Q: What does ML-r2SCAN + SOC give for Cs2Ge4O9 (space group P63/m)?
A: The r2SCAN+SOC band gap is 3.73 eV.

Task: estimate the ML-r2SCAN + SOC result for RbCs4Br5 (space group I4/m).
Answer: r2SCAN+SOC band gap 4.87 eV